formula	method	remark	electron barrier [eV]
TiPdGe on a c-BN(110) substrate	ML-r²SCAN with HSE06 band edges	this method failed a lab check	3.09
Pt3In on an InAlP2(001) substrate	ML-r²SCAN with HSE06 band edges	this method failed a lab check	1.20
Ir on GaN(10-10)	ML-r²SCAN with HSE06 band edges	this method failed a lab check	1.48
YSn3 on a H-terminated diamond(001) substrate	ML-r²SCAN with HSE06 band edges	this method failed a lab check	4.60
PdSb2 on a GaN(000-1) substrate	ML-r²SCAN with HSE06 band edges	this method failed a lab check	1.73
CoSi2 on N-terminated diamond(001)	ML-r²SCAN with HSE06 band edges	this method failed a lab check	3.16
HfGa3 on a H-terminated diamond(111) substrate	ML-r²SCAN with HSE06 band edges	this method failed a lab check	4.85
V2C on a ZnO(10-10) substrate	ML-r²SCAN with HSE06 band edges	this method failed a lab check	-0.11
Au3Zn on a diamond(001) substrate	ML-r²SCAN with HSE06 band edges	this method failed a lab check	4.52
LaPd3 on an InGaP2(001) substrate	ML-r²SCAN with HSE06 band edges	this method failed a lab check	0.76
PdSn4 on an AlGaAs2(001) substrate	ML-r²SCAN with HSE06 band edges	this method failed a lab check	0.97
Pd2B on a H-terminated diamond(111) substrate	ML-r²SCAN with HSE06 band edges	this method failed a lab check	4.66
Ir2P on Ge(111)	ML-r²SCAN with HSE06 band edges	this method failed a lab check	0.61
ZrPt3 on a CdS(0001) substrate	ML-r²SCAN with HSE06 band edges	this method failed a lab check	0.02
Ta2Co on Si(110)	ML-r²SCAN with HSE06 band edges	this method failed a lab check	0.50
Sc3In on a Si(111) substrate, with N segregated at the interface	ML-r²SCAN with HSE06 band edges	this method failed a lab check	0.27
HfRh3 on a H-terminated diamond(110) substrate	ML-r²SCAN with HSE06 band edges	this method failed a lab check	4.76
YSe on a N-terminated diamond(001) substrate	ML-r²SCAN with HSE06 band edges	this method failed a lab check	3.58
RuGa on a Si(111) substrate, with Sn segregated at the interface	ML-r²SCAN with HSE06 band edges	this method failed a lab check	0.61
CoSi2 on an α-Ga2O3(11-20) substrate	ML-r²SCAN with HSE06 band edges	this method failed a lab check	0.16
Zn on an AlGaN2(000-1) substrate	ML-r²SCAN with HSE06 band edges	this method failed a lab check	2.19
YRh5 on an InGaAs2(110) substrate	ML-r²SCAN with HSE06 band edges	this method failed a lab check	-0.08
VNi2Ga on a Si(001) substrate, with Bi segregated at the interface	ML-r²SCAN with HSE06 band edges	this method failed a lab check	0.37
RuB2 on Ga2AsP(110)	ML-r²SCAN with HSE06 band edges	this method failed a lab check	0.99
ZrCu5 on a H-terminated diamond(110) substrate	ML-r²SCAN with HSE06 band edges	this method failed a lab check	4.81
Rh2Si on a diamond(111) substrate	ML-r²SCAN with HSE06 band edges	this method failed a lab check	4.38
Ta3Sb on a CdZnTe2(001) substrate	ML-r²SCAN with HSE06 band edges	this method failed a lab check	0.83
WB2 on ZnO(10-10)	ML-r²SCAN with HSE06 band edges	this method failed a lab check	-0.19
TaSn2 on a c-BN(001) substrate	ML-r²SCAN with HSE06 band edges	this method failed a lab check	3.03
ScRh3 on 6H-SiC(0001)	ML-r²SCAN with HSE06 band edges	this method failed a lab check	1.14
YB12 on an AlGaN2(0001) substrate	ML-r²SCAN with HSE06 band edges	this method failed a lab check	1.60
WRh3 on a Si(110) substrate	ML-r²SCAN with HSE06 band edges	this method failed a lab check	0.62